Properties predicted by machine learning for known or invented materials.

ML-r²SCAN run on ISi3Zr (Cmcm) finished: ωp = 3.22 eV
ML-r2SCAN+rVV10 run on P63/mmc Zn(0001) on P63/mmc Cd(0001) (remark: this method failed a lab check) finished: W_sep = 0.97 J/m^2
ML-r²SCAN run on As3Mg (I4/mmm), (As_Mg + Mg_As) defect complex, charge: 0 finished: defect formation energy E_form of a closely spaced antisite pair = 1.31 eV
ML-r²SCAN run on amorphous Al-Si-O-N (cation ratio Al:Si = 56:44, N/(N+O) = 0.24) (remark: a learned potential made the glass) finished: formation energy E_f = -2.51 eV atom⁻¹
ML-r²SCAN run on amorphous Fe–Co–P–C (60 at.% Fe, 23 at.% Co, 12 at.% P and 5 at.% C) (remark: a learned potential made the glass; the modulus is about 15% above a fully relaxed glass's) finished: Young's modulus = 152 GPa
ML-r2SCAN+rVV10 run on amorphous Ca36La29Zr18Hf17 oxide (remark: a learned potential made the glass) finished: ΔEf = -3.55 eV atom⁻¹
ML-r²SCAN run on Al8Ca3MnZn (101) (P4mm) finished: sulfur adsorption energy calculated with the r²SCAN functional = -2.54 eV
ML-r2SCAN+U run on AgAsCoO4 (I-4) finished: effective hole mass = 4.7 m₀